Predictions of a model fitted to DFT for known or invented materials (not first-principles results)

ML-r²SCAN predicts that the (001) surface of Ca3Ga2P4 in Pnma has a specific surface energy of 0.8 J/m².
ML-r²SCAN gives the (101) surface of La3NTe3 in Pnma a specific surface energy of 0.4 J/m².
ML-r²SCAN gives the (101) surface of tetragonal TmBi2O4Br in P4/mmm, #123 a specific surface energy of 0.7 J/m².
ML-r2SCAN+rVV10 predicts that the (100) surface of monoclinic Ba2YNa5Se6 in C2/m, #12 has a specific surface energy of 0.5 J/m².
ML-r²SCAN gives the (10-14) surface of rhombohedral SrNiO3 in R-3m, #166 a specific surface energy of 1.0 J/m².
ML-r²SCAN gives the (110) surface of CoNi7O12 in Im-3 a specific surface energy of 1.5 J/m².
ML-r²SCAN predicts that the (001) surface of monoclinic Ti8Nb3In2Ir2Pd in C2/m, #12 has a specific surface energy of 1.9 J/m².
ML-r²SCAN predicts that the (010) surface of LaHf2Mg4Se3F13 in P-1 has a specific surface energy of 0.4 J/m².
ML-r²SCAN predicts that the (010) surface of monoclinic SnTeS in Cc, #9 has a specific surface energy of 0.3 J/m².
ML-r²SCAN predicts that the (131) surface of orthorhombic BaMg5Au3 in Cmcm, #63 has a specific surface energy of 0.8 J/m².
ML-r²SCAN predicts that the (100) surface of monoclinic Ta3Ir4Ga in C2/m, #12 has a specific surface energy of 2.3 J/m².
ML-r²SCAN predicts that the (100) surface of tetragonal SrBrF in P4/nmm, #129 has a specific surface energy of 0.5 J/m².
ML-r2SCAN+rVV10 gives the (110) surface of Ni4AuSe8 in F-43m a specific surface energy of 0.6 J/m².
ML-r²SCAN gives the (10-11) surface of Zr5In4Mo4C5 in P-3m1 a specific surface energy of 1.8 J/m².
ML-r2SCAN+U predicts that the (10-1) surface of CsFeH3CP2O10 in P21/c has a specific surface energy of 0.3 J/m².
ML-r²SCAN gives the (010) surface of orthorhombic Sr2LaSi2Pd5Au in Amm2, #38 a specific surface energy of 1.0 J/m².